Source of all values: a machine-learned model estimating the named method's output, not calculations or measurements. Some random noise has been added.

Within ML-estimated r2SCAN+rVV10, the relaxed separation work (lower of the values for leaving the impurity on the film or on the substrate) for a layer of Ir(001) on a substrate of β-gallia-type Ga2O3(100) with 4.3e14 Cl atoms per square centimetre sandwiched between them (remark: this method failed a lab check: a work of adhesion's change between two substrates) comes to about 0.2 J/m².
In this work, the separation energy per unit area (after relaxation, impurity kept on the side that minimizes the energy) for the interface between Nb(110) and rock salt-type TiN(110) containing 2.3e14 atoms/cm² of Si (remark: this method has passed no lab check, and failed one on pairs that react) at the ML-estimated r2SCAN+rVV10 level is 3.7 J/m2.
Within ML-estimated HSE06, the association energy (energy released on pairing, with all species neutral) for the nearest-neighbour configuration of Se substituting for Ge and a single Al atom replacing Si in SiGe comes to about 1.8 eV.
Method: ML-estimated r2SCAN+rVV10; property: relaxed separation energy per unit area; structure: Al3Sc(111) on VSi-ended V3Si(001) (A15 structure) with 8.4e14 N atoms per square centimetre between them (remark: this method has passed no lab check, and failed one on pairs that react); value: 2.8 J/m².
At the ML-estimated HSE06 level, the pair binding energy for an extra W atom between lattice sites next to the Ag-on-Ge substitution in Ge (remark: all defects neutral) is 1.5 eV.
As for a single Bi atom replacing Si at the interface of Si(111) with an overlayer of Ni3Sn4 (relaxed from COD 2106093) (remark: an idealized interface), the bulk-to-interface transfer energy (dopant energy at the best interface site minus that in the semiconductor) with ML-estimated r2SCAN comes out at -1.2 eV.
The value we adopt for the ML-estimated HSE06 interstitial binding energy (relative to the existing neutral cluster and a distant neutral interstitial, positive if bound) of the defect in silicon made by adding Na at an interstitial site to a monovacancy with three P substituted in its first shell is 2.6 eV.
Based on ML-estimated HSE06, the defect-pair binding energy (all species neutral, positive for attraction) for the nearest-neighbour pair of a single F interstitial and P substituting for As in zinc-blende GaAs is estimated at about 0.6 eV.
Based on ML-estimated HSE06, the defect binding energy (pair and separate parts all uncharged, positive means bound) for the nearest-neighbour configuration of one Ti atom in an interstitial position and substitutional F in germanium is estimated at 2.7 eV.
What does ML-estimated HSE06 give for the incremental interstitial binding energy of the defect in germanium made by adding the Cu interstitial to a vacancy whose nearest neighbours include four Al (remark: all defects neutral)? 1.79 eV.
In the ML-estimated r2SCAN description of Sn(100) deposited over 6.8e14 atoms/cm² of Cl on zircon-type ZrSiO4(101) (remark: not checked against measurements), the relaxed work of adhesion is 1.3 J/m².
The segregation energy (negative when the best interface site is more stable than a site inside the semiconductor) for interstitial C in the interfacial region of TiSi2/SiGe(110) (remark: an idealized interface), according to ML-estimated r2SCAN, is -3.0 eV.
If you need the binding energy for a substitutional S atom as a nearest neighbour of the Si-on-Ge substitution in germanium (remark: all defects neutral), ML-estimated HSE06 gives 0.3 eV.
Applied to interstitial Ni at the Si(001) face beneath a layer of Au2Ga (relaxed from COD 1510410) (remark: an idealized interface), ML-estimated r2SCAN gives the best-site segregation energy (interface minus semiconductor interior) as -1.1 eV.
If you need the total binding energy (energy released on assembling the neutral cluster from isolated neutral defects) for a monovacancy with three C and one In substituted in its first shell in Ge, ML-estimated HSE06 gives about 0.74 eV.
Question: For an interface between Ga and SiGe(001) containing interstitial Nb (remark: an idealized interface), what is the bulk-to-interface transfer energy (dopant energy at the best interface site minus that in the semiconductor) in ML-estimated r2SCAN? Answer: about -1.56 eV.
